formula & symmetry & case & theory & remark & result \\
\hline
amorphous As7Te82S7Se4 & - & - & ML-r2SCAN with HSE06's shift & a learned potential made the glass; this method failed a lab check & predicted optical band gap (Tauc) 0.5 eV \\
C$_{34}$H$_{22}$F$_{4}$ & No. 2 & - & ML-r2SCAN+rVV10 & - & electron band mass 4 m0 \\
amorphous S11Si11Se78 & - & - & ML-r2SCAN+D3 & a learned potential made the glass & E$_{form}$ -0.1 eV/atom \\
C$_{15}$H$_{10}$BrFO$_{3}$S & No. 2 & - & ML-r2SCAN+rVV10 & - & valence-band hole effective mass 9 m0 \\
orthorhombic CaMnO$_{3}$ (010) grown on cubic Cs$_{2}$SnCl$_{6}$ (111) & - & - & ML-r2SCAN+rVV10 with HSE06 band edges & - & valence band offset (CaMnO$_{3}$ relative to Cs$_{2}$SnCl$_{6}$) 1.2 eV \\
SnSc$_{2}$ & No. 140 & (1 0 1) surface plane & ML-r²SCAN & - & WF 3.4 eV \\
K2NiF4-type Sr$_{2}$TiO$_{4}$ (001) covered by Pb (111) & - & - & ML-r2SCAN+rVV10 with HSE06 band edges & - & Schottky barrier Φ$_{n}$ 0.9 eV \\
GaHoBr$_{6}$ & No. 15 & - & ML-r2SCAN+rVV10 & - & formation energy -1.5 eV/atom \\
amorphous La44Ga32Al24 oxide & - & - & ML-r²SCAN & a learned potential made the glass & predicted gap with tail states 3.9 eV \\
non-crystalline Si–W–O (23.5 at.% Si, 7.4 at.% W and 69.1 at.% O) & - & - & ML-r2SCAN+rVV10 & a learned potential made the glass & modulus of elasticity in tension 52 GPa \\
SiIr & R-3m & (01-15) surface & ML-r²SCAN & - & WF 4.9 eV \\
SmNaO$_{2}$ & No. 166 & (0001) surface plane & ML-r²SCAN & - & surface energy σ 0.7 J/m^2 \\
cubic MgAl$_{2}$O$_{4}$ (110) with a monoclinic Ni$_{3}$Sn$_{4}$ (20-1) overlayer & - & - & ML-r2SCAN+rVV10 with HSE06 band edges & this method failed a lab check & Schottky barrier Φ$_{n}$ 3.3 eV \\
Si$_{2}$Mg$_{2}$Zn & No. 71 & - & ML-r²SCAN & - & formation energy 0.0 eV/atom \\
hexagonal Ti$_{2}$AlC (0001)/CsCl-type PrCd (111) & - & - & ML-r2SCAN+rVV10 & this method failed a lab check & work per unit area to separate the interface into two free surfaces 2.7 J/m^2 \\
Ir(111) on VB(111) (CrB structure) & - & - & ML-r2SCAN+rVV10 & this method failed a lab check & reversible work per unit area to separate the interface into two free surfaces 5.3 J/m^2 \\